Estimated by a model fitted to DFT

Compound & Method & Remark & Work of separation [J/m²] \\
\hline
tetragonal Bi$_2$O$_2$Te (103)/tetragonal AlInAs$_2$ (100) [zincblende (110)] & estimated r2SCAN+rVV10 & - & 0.9 \\
tetragonal CuAu (101)/hexagonal BeO (11-20) & estimated r2SCAN+rVV10 & this method failed a lab check: work of separation & 0.7 \\
fcc Rh (111)/β-W (111) & estimated r2SCAN+rVV10 & - & 5.8 \\
orthorhombic CrB (021)/hexagonal BeO (10-10) & estimated r2SCAN+rVV10 & this method failed a lab check: work of separation & 1.2 \\